All values below are estimates from a machine-learned model of what the named method would give, not calculations or measurements. Some random noise has been added.

Next is a layer of K(110) on a substrate of N-ended Ta2N(0001) (ε-Fe2N structure) with an amount of Zr equivalent to 2.33 ML sandwiched between them (remark: this method has passed no lab check, and failed one on pairs that react), where estimated r2SCAN+rVV10 puts the work of separation at about 0.80 J/m².
Based on estimated r2SCAN+rVV10, the relaxed work of adhesion for the W(110)/Hf-ended orthorhombic perovskite-type SrHfO3(101) interface after the addition of S at a coverage of 1/4 ML (remark: this method failed a lab check: a work of adhesion's change between two substrates) is estimated at about 0.7 J/m².
Entry for the Ir(111)/Sr2TiO4(001) (K2NiF4 structure) junction incorporating an amount of F equivalent to 0.38 ML (remark: not checked against measurements): estimated r2SCAN relaxed separation energy per unit area = 1.1 J/m2.
The value we adopt for the estimated r2SCAN+rVV10 relaxed work of separation (impurity left on the energetically preferred surface) of the Au(111)/Nb-ended aluminium diboride-type NbB2(0001) interface with S at 14.0 atoms per nm² (remark: this method has passed no lab check, and failed one on pairs that react) is 0.8 J/m².
Modelling Ru(0001) on C-ended ζ-Fe2N-type W2C(110) with a sheet density of 4.2e14 N atoms per cm² trapped beneath the film (remark: not checked against measurements) with estimated r2SCAN, one finds that the relaxed film-substrate work of separation is 2.9 J/m².
If you need the interfacial work of separation (both surfaces relaxed, impurity retained by the one that binds it more strongly) for the Pb(001)/WO2(111) (tugarinovite structure) interface after the addition of a sheet density of 1.2e15 Mn atoms per cm² (remark: this method has passed no lab check, and failed one on pairs that react), estimated r2SCAN+rVV10 gives about 2.03 J/m².
In the estimated r2SCAN+rVV10 description of W(110) deposited over Zr at a coverage of 0.83 ML on N-ended TaN(10-12) (tungsten carbide structure) (remark: this method has passed no lab check, and failed one on pairs that react), the relaxed film-substrate work of separation is about 4.36 J/m2.
Based on estimated r2SCAN+rVV10, the relaxed interfacial work of separation for the Ag(111)/Si-ended V3Si(111) (A15 structure) boundary decorated with 3.5e14 atoms/cm² of Cl (remark: this method has passed no lab check, and failed one on pairs that react) is estimated at about 0.76 J/m2.
We report the estimated r2SCAN+rVV10 separation energy per unit area (after relaxation, impurity kept on the side that minimizes the energy) for Al(111)/V-ended aluminium diboride-type VB2(0001) with 6.5 O atoms per square nanometre between film and substrate (remark: this method has passed no lab check, and failed one on pairs that react) as 2.0 J/m².
The work of separation (relaxed separated slabs minus the joined interface, per unit area, with the impurity on its preferred side) for Os(0001) on ZrO2(101) (tetragonal zirconia structure) with H at a dose of 4.4e14 cm^-2 between them (remark: this method failed a lab check: a work of adhesion's change between two substrates), according to estimated r2SCAN+rVV10, is 1.3 J/m².
Estimated work of separation (relaxed, with the impurity staying on whichever surface gives the lower energy) for TiAl(101) on Ti-ended Mn5Si3-type Ti5Si3(0001) with 3.1e14 N atoms per square centimetre where the two meet (remark: this method has passed no lab check, and failed one on pairs that react) (estimated r2SCAN+rVV10): about 3.06 J/m².
For the Cu(001)/MoB(112) (α-MoB structure) boundary decorated with 14.3 B atoms per square nanometre (remark: this method has passed no lab check, and failed one on pairs that react), the estimated r2SCAN+rVV10 relaxed work of adhesion is 3.4 J/m².
